A fitted model's guesses for possibly hypothetical materials

| Compound | Space group | Theory | Remark | Result |
|---|---|---|---|---|
| Zr8Zn5CN9 | P1 | ML-r2SCAN, quasi-harmonic to first order | - | αV/3 at 300 K (r2SCAN) 7.9 ×10⁻⁶ K⁻¹ |
| single-layer PtTe2 on an In(001) electrode | - | ML-r2SCAN+rVV10 with HSE06 band edges | this method failed a lab check | n-SBH 0.67 eV |